Estimates for ideal, clean interfaces

According to ML-predicted r2SCAN+rVV10, CuZn(110) deposited on PbF2(111) (remark: this method failed a lab check: a work of adhesion's change between two substrates) has a work of separation of 0.57 J/m².
According to ML-predicted r2SCAN+rVV10, LaMg2(110)/ZnTe(110) (remark: this method failed a lab check: work of separation) has a work of separation of 1.52 J/m².
At the ML-predicted r2SCAN+rVV10 level, Mo3Ga(110)/Sr2Ta2O7(010) (remark: this method failed a lab check: work of separation) shows a work of separation of 1.69 J/m².
At the ML-predicted r2SCAN+rVV10 level, TiO(001)/Re(10-10) shows a work of separation of 3.6 J/m².
At the ML-predicted r2SCAN+rVV10 level, Ti2C(110)/InOF(101) (remark: this method failed a lab check: work of separation) shows a work of separation of 4.13 J/m².
According to ML-predicted r2SCAN+rVV10, YB4(100)/BaSiF6(10-10) (remark: this method failed a lab check: work of separation) has a work of separation of 0.63 J/m².
At the ML-predicted r2SCAN+rVV10 level, TaP(101)/FeSe2(101) (remark: this method failed a lab check: work of separation) shows a work of separation of 1.52 J/m².
According to ML-predicted r2SCAN+rVV10, Pt2Ge3(100)/BaBiO3(010) (remark: this method failed a lab check: work of separation) has a work of separation of 1.89 J/m².
According to ML-predicted r2SCAN+rVV10, TiRu(110)/ScB12(110) has a work of separation of 5.14 J/m².
At the ML-predicted r2SCAN+rVV10 level, Cd(0001) deposited on WO3(010) (remark: this method failed a lab check: a work of adhesion's change between two substrates) shows a work of separation of 0.49 J/m².
At the ML-predicted r2SCAN+rVV10 level, V(110)/NiMnSb(110) shows a work of separation of 4.13 J/m².
At the ML-predicted r2SCAN+rVV10 level, CuAu3(111)/SrZnO2(001) (remark: this method failed a lab check: work of separation) shows a work of separation of 1.3 J/m².
According to ML-predicted r2SCAN+rVV10, ZrS(001)/Ti3Al(10-10) has a work of separation of 2.33 J/m².
At the ML-predicted r2SCAN+rVV10 level, YRh2(110)/Sr2B2O5(001) (remark: this method failed a lab check: work of separation) shows a work of separation of 1.51 J/m².
According to ML-predicted r2SCAN+rVV10, Co2FeAl(110)/Nb3Al2C(110) has a work of separation of 3.56 J/m².
At the ML-predicted r2SCAN+rVV10 level, P213 PtAl(111) on P-6m2 LiPd(0001) shows a work of separation of 2.79 J/m².
At the ML-predicted r2SCAN+rVV10 level, Nb3Se4(10-10)/BaPd(010) shows a work of separation of 1.02 J/m².
At the ML-predicted r2SCAN+rVV10 level, Fm-3m SrF2(110) on Pna21 BiInO3(010) shows a work of separation of 0.85 J/m².
According to ML-predicted r2SCAN+rVV10, I4/mmm TiAl3(112) on Fm-3m Ag(100) has a work of separation of 2.3 J/m².
At the ML-predicted r2SCAN+rVV10 level, LiPd(10-10)/TiSi(110) shows a work of separation of 3.05 J/m².
According to ML-predicted r2SCAN+rVV10, YF3(010)/NaScO2(10-14) has a work of separation of 0.53 J/m².
According to ML-predicted r2SCAN+rVV10, Cu2CdSnS4(001)/BaWO4(001) has a work of separation of 0.53 J/m².
At the ML-predicted r2SCAN+rVV10 level, V(110)/Mg2Si(110) (remark: this method failed a lab check: work of separation) shows a work of separation of 2.73 J/m².
According to ML-predicted r2SCAN+rVV10, Pnnm NiSb2(010) on Pm-3m HoHg(100) has a work of separation of 2.58 J/m².
According to ML-predicted r2SCAN+rVV10, W2B(001)/Mn2Au(001) has a work of separation of 4.4 J/m².
According to ML-predicted r2SCAN+rVV10, Pm-3m AuZn(100) on P213 FeSi(100) (remark: this method failed a lab check: work of separation) has a work of separation of 3.43 J/m².
At the ML-predicted r2SCAN+rVV10 level, MnTe(0001)/K2PtS2(011) shows a work of separation of 0.32 J/m².
According to ML-predicted r2SCAN+rVV10, Ir3Ge7(110)/hexagonal NbN(10-10) has a work of separation of 1.61 J/m².
At the ML-predicted r2SCAN+rVV10 level, Hf5Te4(110)/LaTaO4(100) (remark: this method failed a lab check: work of separation) shows a work of separation of 0.94 J/m².
At the ML-predicted r2SCAN+rVV10 level, Ge2ON2(110)/WO3(001) shows a work of separation of 0.8 J/m².
At the ML-predicted r2SCAN+rVV10 level, Ti2GaC(10-10)/ScPt(110) shows a work of separation of 1.94 J/m².
According to ML-predicted r2SCAN+rVV10, Ba2MgWO6(110)/LiZnN(110) has a work of separation of 1.05 J/m².